ML-r2SCAN gives SrCuIn5 (C2/c) a predicted band gap of 0.00 eV.
ML-r²SCAN+rVV10 gives Pd1 Se4 Y5 (No. 139) a predicted band gap of 0.00 eV.
ML-r²SCAN+U predicts that Na2MgO2 (I-4m2) has an average electron effective mass of 0.41 m₀.
ML-r2SCAN gives a stack with a mixed oxide of actinium (50%) and cerium (50%) between amorphous SiO₂ and amorphous HfO₂ (remark: a learned potential made the glass; this method failed a lab check; the HfO2 is largely crystalline) a gate threshold voltage shift of -0.540 V.
ML-r2SCAN predicts that LiSc2Al2Ga (Cmmm) has a B0 of 74 GPa.
ML-r2SCAN predicts that the Ba3 Cu1 Pd3 (101̄) surface (No. 12) has a surface energy σ of 0.50 J m⁻².
ML-r2SCAN predicts that a Sc gate electrode on a-ZrO₂ (remark: a learned potential made the glass) has an unrelaxed interfacial separation energy per unit area of 5.16 J m⁻².
ML-r²SCAN+rVV10 gives melt-quenched amorphous Ti₀.₆₂Zr₀.₁₅Lu₀.₁₅Al₀.₀₈O₁.₈₈₅ (remark: a learned potential made the glass) a density (d) of 5.04 g/cc.
ML-r²SCAN+rVV10 gives BaMgF₄(010) [Cmc2₁] on top of NaCl(110) [Fm3̄m], lattice match 3 (remark: this method failed a lab check) a work of separation W_sep of 0.50 J m⁻².
ML-HSE06 gives GdYS3 (Ibca) an electronic contribution to the dielectric constant of 5.29.
ML-HSE06 gives the Cr1 La2 O6 (101) surface (No. 142) (from the bulk band edges) an IP of 7.01 eV.
ML-r2SCAN predicts that KGdRu3Si2As (P4/nmm) has a predicted band gap of 0.00 eV.